A fitted model's guesses for possibly hypothetical materials (not simulated directly)

Formula; Space group; Method; Cohesive energy [eV/atom]
rubidium calcium neptunium oxide Rb4CaNp3O12; I41/a, #88; ML-r²SCAN; 5.44